crystal & symmetry & theory & lowest plasmon energy [eV] \\
\hline
NbRhZn & P-3, no. 147 & ML-r²SCAN & 14.4 \\
Mg2Rh4Si3 & C2/m, no. 12 & ML-r²SCAN & 19.9 \\